# Predictions of a model fitted to DFT (not first-principles results)

amorphous Mo83Sr17 oxide
functional: ML-r2SCAN+rVV10
remark: a learned potential made the glass
E-modulus: 40.4 GPa

Fe2Co4Ga2C (space group I4/mmm)
functional: ML-HSE06
predicted band gap Eg: 0.00 eV

Fe10Ge3Si2Y7 (space group P2/c, monoclinic)
functional: ML-r2SCAN
bulk modulus K: 95 GPa

(021)-oriented Mo2O6Ta surface (space group P2_1/c, monoclinic)
functional: ML-r2SCAN
surface energy σ: 1.49 J/m^2